Compound	Space group	Theory	Result
AlGa$_3$N$_4$(010) [Cm] [wurtzite (11-20)] covered by Pd$_2$Si(10$\bar{1}$0) [P$\bar{6}$2m]	-	ML-r²SCAN+rVV10	interface dipole barrier 0.24 eV
Zr$_2$Mn$_3$Ni	R$\bar{3}$m	ML-DFT (r2SCAN)	absorptance averaged over the solar spectrum in the opaque limit 41.7 %
Rb$_2$SbO$_3$F	Pnma	ML-r²SCAN shifted to the HSE06 gap	long-wavelength Δn 0.030
Rb$_9$YRu$_2$F$_{18}$	C2/m	ML-DFT (r2SCAN)	gap to the next-higher conduction band in the same spin channel 0.45 eV
K$_2$La$_2$Ge$_3$O$_{10}$	I4/mmm	ML-hybrid DFT (HSE06)	predicted SOC-corrected band gap 4.32 eV
Ti$_4$H$_7$C$_4$I$_2$O$_2$	P$\bar{1}$	ML-DFT (r2SCAN)	r²SCAN bandgap excluding SOC 0.65 eV
Ag$_2$AuBi	P4/mmm	ML-DFT (r2SCAN)	interband ε$_2$ averaged over 800–2500 nm 32.1
CaAu$_2$F$_8$	P4/mcc	ML-DFT (r2SCAN)	conduction-band density-of-states effective mass 3.0 m_0
Ba$_2$SrPd$_2$	P4/mbm	ML-DFT (r2SCAN)	interband contribution to ε$_2$ at 0.75 eV 33.3
Na$_4$Ge$_2$TiO$_4$(CO$_3$)$_4$	C2/c	ML-DFT (r2SCAN)	ΔE to next CB 0.00 eV
YZrSi$_2$	P2$_1$/m	ML-DFT (r2SCAN)	interband contribution to ε$_2$ at 5 eV 10.5
ordered Ba$_{0.8}$Ca$_{0.2}$Cl$_2$	Immm	ML-DFT (r2SCAN)	predicted minimum direct band gap 5.65 eV
Ca16Zr15GeO48	P-1	ML-DFT (r2SCAN)	electron Fröhlich parameter α$_e$ 3.06
Ca$_4$PdGe$_3$	Pmm2	ML-DFT (r2SCAN)	interband contribution to ε$_2$ at 0.75 eV 15.6
MnCo$_3$SnGe$_3$Pd$_2$	Amm2	ML-DFT (r2SCAN)	Debye temperature 337 K
CaC$_6$	Pm$\bar{3}$m	ML-DFT (r2SCAN)	reflectance at a wavelength of 450 nm 48.3 %